Fd-3m ZnRh2O4(110) on P21/c HfO2(10-1) | ML-r2SCAN+rVV10 with HSE06 band edges | valence offset (film less substrate) 1.38 eV
YOF (01-12) (R-3m) covered by CdTe (110) (F-43m), coincidence cell 2 | ML-r2SCAN+rVV10 with HSE06 band edges | valence offset (film less substrate) 2.78 eV
Ge (111) (Fd-3m) covered by InGaZnO<sub>4</sub> (11-20) (R3m) | ML-r2SCAN+rVV10 with HSE06 band edges | valence offset (film less substrate) -2.78 eV
K<sub>2</sub>SiF<sub>6</sub> (110) (Fm-3m) covered by PdS (110) (P4<sub>2</sub>/m) | ML-r2SCAN+rVV10 with HSE06 band edges | valence offset (film less substrate) 4.18 eV
P63/mmc WSe2(0001) on P4/nbm BaAl2Te4(100) | ML-r2SCAN+rVV10 with HSE06 band edges | valence offset (film less substrate) 0.62 eV
AlF<sub>3</sub> (01-12) (R-3c) covered by HfS<sub>3</sub> (001) (P2<sub>1</sub>/m) | ML-r2SCAN+rVV10 with HSE06 band edges | valence offset (film less substrate) 6.39 eV
LuVO<sub>4</sub> (100) (I4<sub>1</sub>/amd) covered by ZnSe (110) (F-43m) | ML-r2SCAN+rVV10 with HSE06 band edges | valence offset (film less substrate) 3.08 eV
SrN<sub>6</sub> (001) (Fddd) covered by Sr<sub>3</sub>P<sub>2</sub>O<sub>8</sub> (0001) (R-3m) | ML-r2SCAN+rVV10 with HSE06 band edges | valence offset (film less substrate) 1.05 eV
Sb<sub>2</sub>Se<sub>3</sub> (100) (Pnma) covered by Ca<sub>2</sub>Si (100) (Pnma) | ML-r2SCAN+rVV10 with HSE06 band edges | valence offset (film less substrate) 0.91 eV
CeO<sub>2</sub> (111) (Fm-3m) covered by HfO<sub>2</sub> (111) (Fm-3m) | ML-r2SCAN+rVV10 with HSE06 band edges | valence offset (film less substrate) 0.30 eV
P-1 In4Sn3O12(001) on I-42m Cu2CdSiTe4(001) | ML-r2SCAN+rVV10 with HSE06 band edges | valence offset (film less substrate) -2.74 eV
Imma Zn2SnO4(001) [spinel (100)] on Pm-3m Na3OCl(100) | ML-r2SCAN+rVV10 with HSE06 band edges | valence offset (film less substrate) -0.05 eV
F-43m AlP(110) on F-43m InSb(111)A | ML-r2SCAN+rVV10 with HSE06 band edges | valence offset (film less substrate) -1.35 eV
MoO<sub>3</sub> (100) (Pnma) covered by Si<sub>3</sub>N<sub>4</sub> (10-10) (P31c) | ML-r2SCAN+rVV10 with HSE06 band edges | valence offset (film less substrate) 2.03 eV
AlF<sub>3</sub> (01-12) (R-3c) covered by CuInS<sub>2</sub> (101) (I-42d) | ML-r2SCAN+rVV10 with HSE06 band edges | valence offset (film less substrate) 6.65 eV
BaSnO<sub>3</sub> (100) (Pm-3m) covered by ZrGeO<sub>4</sub> (112) (I4<sub>1</sub>/a) | ML-r2SCAN+rVV10 with HSE06 band edges | valence offset (film less substrate) -0.53 eV
BaTe<sub>3</sub> (001) (P-42<sub>1</sub>m) covered by BN (110) (F-43m) | ML-r2SCAN+rVV10 with HSE06 band edges | valence offset (film less substrate) -1.52 eV
SnSe<sub>2</sub> (0001) (P-3m1) covered by SrF<sub>2</sub> (111) (Fm-3m) | ML-r2SCAN+rVV10 with HSE06 band edges | valence offset (film less substrate) -2.90 eV
Al<sub>2</sub>TiO<sub>5</sub> (010) (Cmcm) covered by LaBO<sub>3</sub> (011) (Pnma) | ML-r2SCAN+rVV10 with HSE06 band edges | valence offset (film less substrate) 1.21 eV
ZrGeTe<sub>4</sub> (010) (Cmc2<sub>1</sub>) covered by Ca<sub>2</sub>PI (0001) (R-3m) | ML-r2SCAN+rVV10 with HSE06 band edges | valence offset (film less substrate) -0.78 eV
TmOI (001) (P4/nmm) covered by PbSe (100) (Fm-3m) | ML-r2SCAN+rVV10 with HSE06 band edges (remark: 4f levels left out) | valence offset (film less substrate) 2.29 eV
K<sub>3</sub>AuO (100) (Pm-3m) covered by Gd<sub>3</sub>NbO<sub>7</sub> (100) (Cmcm), coincidence cell 2 | ML-r2SCAN+rVV10 with HSE06 band edges (remark: 4f levels left out) | valence offset (film less substrate) -2.22 eV
GeO<sub>2</sub> (110) (P4<sub>2</sub>/mnm) covered by Bi<sub>2</sub>Te<sub>2</sub>S (0001) (R-3m) | ML-r2SCAN+rVV10 with HSE06 band edges | valence offset (film less substrate) 3.58 eV
PrOBr (001) (P4/nmm) covered by Sr<sub>3</sub>GaN<sub>3</sub> (0001) (P6<sub>3</sub>/m) | ML-r2SCAN+rVV10 with HSE06 band edges (remark: 4f levels left out) | valence offset (film less substrate) 3.67 eV